Neural-network predictions for real and hypothetical materials (not simulated directly).

ML-r2SCAN+rVV10 run on amorphous Lu69Ga19In12 oxide (remark: a learned potential made the glass) finished: mass density = 8.34 g/cm³
ML-r²SCAN run on C6H4F2 (space group P-1), neutral carbon vacancy, C-rich finished: E_form = 0.42 eV
ML-r2SCAN and r2SCAN+rVV10 run on AsO2 (space group Pnma) finished: ε∞ = 3.49
ML-r2SCAN+U run on CuGa5O8 (space group F-43m) finished: shear elastic modulus = 64 GPa
ML-r2SCAN+rVV10 run on amorphous 96.1In2O3–3.9MgO (mol%) (remark: a learned potential made the glass) finished: mass density = 6.85 g/cm³
ML-r²SCAN run on amorphous As76Al24 oxynitride with 33% N (remark: a learned potential made the glass) finished: estimated bandgap with tail states = 2.60 eV
ML-r2SCAN+rVV10 with HSE06 band edges run on MgGa2O4(001) (spinel structure) covered by Re(0001) finished: electron barrier height = 1.51 eV
ML-r2SCAN+rVV10 with HSE06 band edges run on single-layer PbI2/Zn(10-10) (remark: this method failed a lab check) finished: electron barrier height = 0.01 eV
ML-r²SCAN run on Ir3Y deposited on a-ZrO2 (remark: a learned potential made the glass; this method failed a lab check) finished: WF_eff = 4.04 eV
ML-HSE06 with spin–orbit coupling run on InGaAs (50% In)–In0.5625Al0.1875Ga0.25As heterointerface grown on GaSb(001) (remark: this method failed a lab check) finished: conduction band step from In0.5Ga0.5As to In0.5625Al0.1875Ga0.25As = 0.17 eV
ML-r²SCAN run on La2Sb/Ga2AsSb(110) stack finished: γ_int = -1.02 J/m^2
ML-r²SCAN run on SrY2SiO6 (space group P21/c), at 300 K finished: isotopically pure κph = 3.20 W/m-K
ML-r²SCAN run on Ba4PbNb3O12 (space group R-3m) finished: formation energy per atom = -2.94 eV per atom
ML-r²SCAN run on NaLaGeO4 (space group P63mc) finished: bulk modulus = 85 GPa
ML-r2SCAN+rVV10 run on RbSnSb (space group P63mc) finished: electron band mass = 0.204 m0
ML-HSE06 run on PrNb3Se6 (space group P63/mcm) (remark: 4f levels left out) finished: estimated energy gap = 0.69 eV